Properties predicted by machine learning for possibly hypothetical materials

We ran an ML model of the study of a defect (r²SCAN+rVV10, against HSE06's band edges) on the H interstitial in InSiAs [#44] (remark: further charges may be stable) and found that its defect formation energy E_f (EF at midgap, most favorable chemical potentials) is 1.59 eV.